# Predictions of a model fitted to DFT for known or invented materials (not first-principles results)

* trigonal KBa₂Nb₂MoO₉ (P3̄m1): ML-r2SCAN cohesive energy of the solid 6.2 eV atom⁻¹
* monoclinic Tl₃CeSc₂S₆ (C2/m): ML-r2SCAN+rVV10 cohesive energy of the solid 4.9 eV atom⁻¹
* monoclinic Ag₂YBiS₄ (P2/m): ML-r2SCAN+rVV10 cohesive energy of the solid 4.1 eV atom⁻¹
* tetragonal CrBe₂Ag (P4/mmm): ML-r2SCAN cohesive energy of the solid 3.4 eV atom⁻¹